Surrogate-model predictions

We ran estimated HSE06 on In at a site normally held by Hf with Hf at an interstitial site as its nearest neighbour in monoclinic HfO2 [P21/c] and found that its binding energy (Fermi level at the host's own trapped hole's level) is 0.8 eV.
When Ag on Zr's site next to F on O's site in HfZrO4 [Pc] (an ordered alloy) is calculated with ML-estimated HSE06, the binding energy (positive if they attract) (between neutral defects) is 5.16 eV.
We ran ML-predicted HSE06 on the W_Ga substitutional defect immediately neighbouring S on the O sublattice in β-Ga2O3 and found that its binding energy (positive if they attract) (Fermi level at the host's own trapped hole's level) is -2.8 eV.
We ran ML-HSE06 on a nearest-neighbor pair of an O interstitial and an extra, interstitial C atom in cubic diamond (C) and found that its equilibrium binding energy at mid-gap is 3.45 eV.